# Surrogate-model predictions (not simulated directly)

ML-r2SCAN meta-GGA predicts that Ac9V9Te8Se8 in Pm, #6 has a vibrational free energy (600 K) of -202 meV/atom.
ML-r2SCAN+U gives Sr2PdSc2O7 in Pm a vibrational free energy (600 K) of -59 meV/atom.
ML-r2SCAN meta-GGA predicts that AgNaSe in Pnma has a vibrational free energy (600 K) of -228 meV/atom.
ML-r2SCAN meta-GGA gives SrGeSeO6 in P312 a vibrational free energy (600 K) of -22 meV/atom.
ML-r2SCAN meta-GGA gives Ba4VTe4 in I-42m, #121 a vibrational free energy (600 K) of -259 meV/atom.
ML-r2SCAN meta-GGA predicts that SrCdCr2O8 in R-3 has a vibrational free energy (600 K) of -64 meV/atom.
ML-r2SCAN meta-GGA gives Nb2SnGeIr2O in I4/mmm, #139 a vibrational free energy (600 K) of -137 meV/atom.
ML-r2SCAN+rVV10 predicts that RbBiSiS4 in P21/c, #14 has a vibrational free energy (600 K) of -155 meV/atom.
ML-r2SCAN+rVV10 predicts that La4N2Te3 in C2/m, #12 has a vibrational free energy (600 K) of -180 meV/atom.
ML-r2SCAN meta-GGA gives Ba3NiC6 in P63/m a vibrational free energy (600 K) of -77 meV/atom.
ML-r2SCAN meta-GGA gives Sr3Zn4Ga4 in I-43m a vibrational free energy (600 K) of -204 meV/atom.
ML-r2SCAN meta-GGA predicts that PdCu7 in Fm-3m, #225 has a vibrational free energy (600 K) of -150 meV/atom.